Throughout this document, values are a machine-learned model's estimates of what the named functional would produce, not calculations or measurements. Some random noise has been added.

Applied to a layer of Sn (100) on a substrate of CoSi2 (110) with 2.5 atoms of Si per square nanometre sandwiched between them (remark: this method has passed no lab check, and failed one on pairs that react), estimated r2SCAN+rVV10 gives the work of separation as 1.8 J/m².
Density functional theory with estimated r2SCAN+rVV10 puts the work of separation (relaxed separated slabs minus the joined interface, per unit area, with the impurity on its preferred side) for Ag (111) on YF3 (001) with Cl at an areal density of 2.3 nm^-2 between them (remark: this method failed a lab check: a work of adhesion's change between two substrates) at 0.43 J/m².
Here the relaxed work of separation (cost per unit area of detaching the film, with the impurity on the more favourable face) for an interface holding H impurities at 7.7e14 cm⁻² between Sn (100) and corundum-structured Al2O3 (0001) (remark: not checked against measurements) is given by estimated r²SCAN as 0.1 J/m².
As for the Ta (110)/LiYF4 (101) junction incorporating 10.9 atoms/nm² of B (remark: this method failed a lab check: a work of adhesion's change between two substrates), the relaxed separation work (lower of the values for leaving the impurity on the film or on the substrate) with estimated r2SCAN+rVV10 comes out at 0.8 J/m².
For an interface holding 4.5 H atoms per square nanometre between Sn (100) and Co-terminated CoSi (111) (remark: this method has passed no lab check, and failed one on pairs that react), the work of separation (relaxed separated slabs minus the joined interface, per unit area, with the impurity on its preferred side) expected from estimated r2SCAN+rVV10 is about 1.1 J/m².
The estimated r²SCAN result for the relaxed work of separation (impurity left on the energetically preferred surface) of the Ta (110)/ZrO2-terminated BaZrO3 (001) junction incorporating a sheet density of 2.8e14 N atoms per cm² (remark: not checked against measurements) is about 1.5 J/m².
For a system consisting of the interface between Au (111) and MoN-terminated MoN (11-20) containing 6.3 atoms of Ti per square nanometre (remark: this method has passed no lab check, and failed one on pairs that react), the estimated r2SCAN+rVV10 relaxed separation work is 3.9 J/m².
For the work of adhesion (energy per area to part the interface into relaxed surfaces, leaving the impurity where the energy is lower) of Os (0001)/Nb2O5 (111) with an amount of Mn equivalent to 0.62 ML between film and substrate (remark: not checked against measurements), estimated r²SCAN yields about 2.2 J/m².
The estimated r²SCAN value of the relaxed film-substrate work of separation for Ga (010) deposited over C at a coverage of 1.29 ML on WSi-terminated W5Si3 (110) (remark: not checked against measurements) is 0.86 J/m².
The estimated r²SCAN number for the separation energy per unit area (after relaxation, impurity kept on the side that minimizes the energy) of an overlayer of Au (111) on RuO2 (101) with Cl at an areal density of 6.2 nm^-2 at the buried interface (remark: not checked against measurements) is 0.4 J/m².
The relaxed adhesion energy (work per area to split the interface, minimized over which surface keeps the impurity) obtained with estimated r2SCAN+rVV10 for the Fe (110)-on-Hf-terminated SrHfO3 (010) interface carrying an amount of N equivalent to 1/3 ML (remark: this method failed a lab check: a work of adhesion's change between two substrates) is 1.63 J/m².
Estimated r²SCAN predicts the impurity-modified work of separation for an overlayer of Sn (100) on TiSi (001) with O at 1/2 monolayer coverage at the buried interface (remark: not checked against measurements) to be 0.63 J/m².
Question: For W (110)/TiC (001) with 1.3e15 S atoms per square centimetre between film and substrate (remark: not checked against measurements), what is the relaxed film-substrate work of separation in estimated r²SCAN? Answer: 1.13 J/m².
Note on BeAl2O4 (100) coated with Pd (111), with C at an areal density of 8.3 nm^-2 at the boundary (remark: not checked against measurements): relaxed interfacial work of separation with estimated r²SCAN is 0.75 J/m².
As for Rh (111) bonded to Sr-terminated SrHfO3 (101) with 0.19 ML of Cr in between (remark: this method failed a lab check: a work of adhesion's change between two substrates), the relaxed separation work with estimated r2SCAN+rVV10 comes out at about 2.1 J/m².
